Surrogate-model predictions for materials that may not exist (not simulated directly).

Calculations on a-Al0.6Zr0.22Ti0.11Hf0.07O1.7 with ML-r2SCAN+rVV10 (remark: a learned potential made the glass) yield a formation energy of -3.38 eV/atom.

With an ML model of a dielectric-dependent hybrid with spin–orbit coupling, we obtain for LaGaO3/Ba0.5Pb0.5TiO3 on NaTaO3(001) (remark: this method failed a lab check) a hole barrier from the first layer into the second of -1.18 eV.

With ML-r2SCAN+rVV10, we obtain for the Sr_Pb–Pb_Sr double antisite in hexagonal Sr3PbSb5 [P63/mcm] (charge: 0) an energy to exchange two nearby atoms of 0.54 eV.

Calculations on orthorhombic HfV2O6 [Pbcn] with ML-r²SCAN (remark: without LO-TO splitting) yield a highest zone-center phonon of 828 cm-1.